Estimates for ideal, clean interfaces

We ran ML-predicted r2SCAN+rVV10 on the hexagonal Ru7B3 (10-10)/rhombohedral B (01-12) interface (remark: this method failed a lab check: work of separation) and found that its work per unit area to separate the interface into two free surfaces is 4.48 J/m².